{"formula": "ordered In0.5Ga0.5Sb", "sg": "I-42d", "case": "paired Ga-on-In and In-on-Ga antisites, charge: 0", "xc": "ML-r²SCAN+rVV10", "formation energy of a pair of neighbouring anti-site defects [eV]": 0.04}
{"formula": "Ba2ZnN", "sg": "P-1", "case": "paired Zn-on-Ba and Ba-on-Zn antisites, charge: 0", "xc": "ML-r2SCAN meta-GGA", "formation energy of a pair of neighbouring anti-site defects [eV]": 2.62}
{"formula": "Pt2Cu5", "sg": "C2/m", "case": "paired Cu-on-Pt and Pt-on-Cu antisites, charge: 0", "xc": "ML-r2SCAN meta-GGA", "formation energy of a pair of neighbouring anti-site defects [eV]": -0.02}
{"formula": "Ga2MnGe", "sg": "Fm-3m", "case": "paired Ga-on-Mn and Mn-on-Ga antisites, charge: 0", "xc": "ML-r2SCAN meta-GGA", "formation energy of a pair of neighbouring anti-site defects [eV]": 0.91}
{"formula": "MgOs3B4", "sg": "Cmcm", "case": "paired Os-on-B and B-on-Os antisites, charge: 0", "xc": "ML-r2SCAN meta-GGA", "formation energy of a pair of neighbouring anti-site defects [eV]": 3.44}
{"formula": "Pd5Si3", "sg": "Pbam", "case": "paired Si-on-Pd and Pd-on-Si antisites, charge: 0", "xc": "ML-r2SCAN meta-GGA", "formation energy of a pair of neighbouring anti-site defects [eV]": 1.72}
{"formula": "Fe4AlGe", "sg": "C2/m", "case": "paired Ge-on-Fe and Fe-on-Ge antisites, charge: 0", "xc": "ML-r2SCAN meta-GGA", "formation energy of a pair of neighbouring anti-site defects [eV]": 1.05}
{"formula": "VB2", "sg": "P6222", "case": "paired B-on-V and V-on-B antisites, charge: 0", "xc": "ML-r2SCAN meta-GGA", "formation energy of a pair of neighbouring anti-site defects [eV]": 7.02}
{"formula": "BiInSe3", "sg": "Pna21", "case": "paired Bi-on-In and In-on-Bi antisites, charge: 0", "xc": "ML-r2SCAN meta-GGA", "formation energy of a pair of neighbouring anti-site defects [eV]": 0.72}
{"formula": "ordered HgSe0.8S0.2", "sg": "P3m1", "case": "paired S-on-Se and Se-on-S antisites, charge: 0", "xc": "ML-r2SCAN meta-GGA", "formation energy of a pair of neighbouring anti-site defects [eV]": -0.02}
{"formula": "SrHgS2", "sg": "Pnnm", "case": "paired Sr-on-Hg and Hg-on-Sr antisites, charge: 0", "xc": "ML-r²SCAN+rVV10", "formation energy of a pair of neighbouring anti-site defects [eV]": 1.84}
{"formula": "ZnInAsTe", "sg": "I212121", "case": "paired Te-on-In and In-on-Te antisites, charge: 0", "xc": "ML-r²SCAN+rVV10", "formation energy of a pair of neighbouring anti-site defects [eV]": 3.31}
{"formula": "V3Mg2", "sg": "P4/mbm", "case": "paired Mg-on-V and V-on-Mg antisites, charge: 0", "xc": "ML-r2SCAN meta-GGA", "formation energy of a pair of neighbouring anti-site defects [eV]": 0.85}
{"formula": "GeSb2O6", "sg": "Cc", "case": "paired Ge-on-Sb and Sb-on-Ge antisites, charge: 0", "xc": "ML-r2SCAN meta-GGA", "formation energy of a pair of neighbouring anti-site defects [eV]": 2.08}
{"formula": "BaLaSbO5", "sg": "I-4", "case": "paired Ba-on-Sb and Sb-on-Ba antisites, charge: 0", "xc": "ML-r2SCAN meta-GGA", "formation energy of a pair of neighbouring anti-site defects [eV]": 4.59}
{"formula": "Cs3Rb3SiSO8", "sg": "I41/amd", "case": "paired Rb-on-Si and Si-on-Rb antisites, charge: 0", "xc": "ML-r2SCAN meta-GGA", "formation energy of a pair of neighbouring anti-site defects [eV]": 5.04}